Neural-network predictions for known or invented materials (not first-principles results):

[ML-r2SCAN with HSE06 band edges] Re/Ge(100) stack (remark: this method failed a lab check): Φ_Bn = 0.59 eV
[ML-r2SCAN with HSE06 band edges] YIn/GaN(0001) stack (remark: this method failed a lab check): Φ_Bn = 0.97 eV